Estimated by a model fitted to DFT

At the ML-estimated r2SCAN+rVV10 level, Hf₂Ge(112) (I4/mcm) on a Ge₄As₂Te₇(0001) (R-3m) substrate (remark: this method failed a lab check: work of separation) shows a work of separation of 2.12 J/m².
According to ML-estimated r2SCAN+rVV10, a film of Ag(111) on SrMoO₄(001) (remark: this method failed a lab check: a work of adhesion's change between two substrates) has a work of separation of 0.49 J/m².
At the ML-estimated r2SCAN+rVV10 level, RhF₃(0001) (R-3c) on a Nb₂O₅(100) (C2/c) substrate shows a work of separation of 1.17 J/m².
According to ML-estimated r2SCAN+rVV10, a film of Nb(110) on HfC(001) (remark: this method has passed no lab check, and failed one on pairs that react) has a work of separation of 3.3 J/m².
According to ML-estimated r2SCAN+rVV10, SrMg(111) (Pm-3m) on a Tl(0001) (P6₃/mmc) substrate has a work of separation of 1.2 J/m².
At the ML-estimated r2SCAN+rVV10 level, Sb₂Te(0001) (P-3m1) on a NbIr₃(110) (Pm-3m) substrate shows a work of separation of 3.22 J/m².
At the ML-estimated r2SCAN+rVV10 level, CaAg(001) (Cmcm) on a BaMoO₃(110) (Pm-3m) substrate shows a work of separation of 1.52 J/m².
According to ML-estimated r2SCAN+rVV10, MoO₂(100) (P4₂/mnm) on a Cr₃C(001) (Pnma) substrate has a work of separation of 3.41 J/m².
According to ML-estimated r2SCAN+rVV10, Ccce AuSn4(110) on Pnnm CaCl2(100) (remark: this method failed a lab check: work of separation) has a work of separation of 0.23 J/m².
At the ML-estimated r2SCAN+rVV10 level, Mg(10-10) (P6₃/mmc) on a Ta₂C(0001) (P-3m1) substrate shows a work of separation of 3.23 J/m².
At the ML-estimated r2SCAN+rVV10 level, a film of Mg(0001) on MgTiO₃(10−14) (remark: this method failed a lab check: a work of adhesion's change between two substrates) shows a work of separation of 0.9 J/m².
According to ML-estimated r2SCAN+rVV10, Pm-3m FeCo(110) on Pnnm Pd2B(101) has a work of separation of 3.81 J/m².
According to ML-estimated r2SCAN+rVV10, TiO(20-1) (C2/m) on a Sc₃InN(100) (Pm-3m) substrate has a work of separation of 1.82 J/m².
At the ML-estimated r2SCAN+rVV10 level, LuMg(110) (Pm-3m) on a TiSe(10-10) (P6₃/mmc) substrate shows a work of separation of 1.85 J/m².
At the ML-estimated r2SCAN+rVV10 level, a film of Cu(001) on OsB₂(210) (remark: this method has passed no lab check, and failed one on pairs that react) shows a work of separation of 3.18 J/m².
According to ML-estimated r2SCAN+rVV10, ScPt₃(111) (Pm-3m) on a Rb₂S(111) (Fm-3m) substrate (remark: this method failed a lab check: work of separation) has a work of separation of 1.08 J/m².